C8H4Mn2BrN5 (No. 15)
functional: ML-r2SCAN+rVV10
estimated band gap: 2.13 eV

Be6Hf3K4Se14 (No. 2), substitutional bromine impurity at the selenium site
functional: ML-HSE
remark: further charges may be stable
transition level above valence band (0/-1): 2.34 eV